{"formula": "GaFrCs2As2", "sg": "Ibam", "xc": "ML-r²SCAN + SOC", "valence-band spin-splitting constant [eV Å]": 0.0000}
{"formula": "Sr3GeBi6TeO13", "sg": "Imma", "xc": "ML-r²SCAN + SOC", "valence-band spin-splitting constant [eV Å]": 0.0000}
{"formula": "Sn2CrBa2TeO11", "sg": "P21/m", "xc": "ML-r²SCAN + SOC", "valence-band spin-splitting constant [eV Å]": 0.0000}
{"formula": "HgCa3ON2", "sg": "P4/mmm", "xc": "ML-r²SCAN + SOC", "valence-band spin-splitting constant [eV Å]": 0.0000}
{"formula": "Si32H26F10N2O4", "sg": "P-1", "xc": "ML-r²SCAN + SOC", "valence-band spin-splitting constant [eV Å]": 0.0000}
{"formula": "GeBF4", "sg": "Pnma", "xc": "ML-r²SCAN + SOC", "valence-band spin-splitting constant [eV Å]": 0.0000}
{"formula": "ScOCl", "sg": "Pmmn", "xc": "ML-r²SCAN + SOC", "valence-band spin-splitting constant [eV Å]": 0.0000}
{"formula": "Zn2Al6Mg3B4S20", "sg": "P21", "xc": "ML-r²SCAN + SOC", "valence-band spin-splitting constant [eV Å]": 0.0775}
{"formula": "Cd3Ag2Br8", "sg": "C2/m", "xc": "ML-r²SCAN + SOC", "valence-band spin-splitting constant [eV Å]": 0.0000}
{"formula": "CdAs2S6", "sg": "C2/m", "xc": "ML-r²SCAN + SOC", "valence-band spin-splitting constant [eV Å]": 0.0000}
{"formula": "SrMgCu4Si2Se8", "sg": "P21/m", "xc": "ML-r²SCAN + SOC", "valence-band spin-splitting constant [eV Å]": 0.0000}
{"formula": "LiNb2BiO7", "sg": "P-4", "xc": "ML-r²SCAN + SOC", "valence-band spin-splitting constant [eV Å]": 0.0919}
{"formula": "AgBF4", "sg": "Cmcm", "xc": "ML-r²SCAN + SOC", "valence-band spin-splitting constant [eV Å]": 0.0000}
{"formula": "ReFrO4", "sg": "Pnma", "xc": "ML-r²SCAN + SOC", "valence-band spin-splitting constant [eV Å]": 0.0000}
{"formula": "C5H5SrIN6O", "sg": "P21/c", "xc": "ML-r²SCAN + SOC", "valence-band spin-splitting constant [eV Å]": 0.0000}
{"formula": "TiMgCu2O4", "sg": "Pmn21", "xc": "ML-r²SCAN + SOC", "valence-band spin-splitting constant [eV Å]": 0.0728}
{"formula": "Ca19As2At2Pb3S18", "sg": "P21", "xc": "ML-r²SCAN + SOC", "valence-band spin-splitting constant [eV Å]": 0.1222}
{"formula": "YAgCaSe3", "sg": "P21/m", "xc": "ML-r²SCAN + SOC", "valence-band spin-splitting constant [eV Å]": 0.0000}
{"formula": "C2H8N5O3P", "sg": "P21/c", "xc": "ML-r²SCAN + SOC", "valence-band spin-splitting constant [eV Å]": 0.0000}
{"formula": "CaAl3SiO9B", "sg": "Pnma", "xc": "ML-r²SCAN + SOC", "valence-band spin-splitting constant [eV Å]": 0.0000}
{"formula": "PdU3K3CsO12", "sg": "Im-3m", "xc": "ML-r²SCAN + SOC", "valence-band spin-splitting constant [eV Å]": 0.0000}
{"formula": "ReNa3K2O6", "sg": "C2/m", "xc": "ML-r²SCAN + SOC", "valence-band spin-splitting constant [eV Å]": 0.0000}
{"formula": "Rb2KPaF8", "sg": "I-4m2", "xc": "ML-r²SCAN + SOC", "valence-band spin-splitting constant [eV Å]": 0.0716}
{"formula": "ordered K0.5Li1.5Se", "sg": "C2/m", "xc": "ML-r²SCAN + SOC", "valence-band spin-splitting constant [eV Å]": 0.0000}
{"formula": "CaTa2P6O21", "sg": "P21/c", "xc": "ML-r²SCAN + SOC", "valence-band spin-splitting constant [eV Å]": 0.0000}
{"formula": "HfP2N8", "sg": "C2/m", "xc": "ML-r²SCAN + SOC", "valence-band spin-splitting constant [eV Å]": 0.0000}
{"formula": "YKCs2F6", "sg": "Fm-3m", "xc": "ML-r²SCAN + SOC", "valence-band spin-splitting constant [eV Å]": 0.0000}
{"formula": "C12H10Cl2P6Se2Sr", "sg": "C2/c", "xc": "ML-r²SCAN + SOC", "valence-band spin-splitting constant [eV Å]": 0.0000}
{"formula": "Li2PbTeO6", "sg": "C2", "xc": "ML-r²SCAN + SOC", "valence-band spin-splitting constant [eV Å]": 0.1034}
{"formula": "Ti2SnPb3O9", "sg": "Pmm2", "xc": "ML-r²SCAN + SOC", "valence-band spin-splitting constant [eV Å]": 0.3073}
{"formula": "ErZn3P3", "sg": "P63/mmc", "xc": "ML-r²SCAN + SOC", "valence-band spin-splitting constant [eV Å]": 0.0000}
{"formula": "ordered InI0.75Cl0.25", "sg": "Cmmm", "xc": "ML-r²SCAN + SOC", "valence-band spin-splitting constant [eV Å]": 0.0000}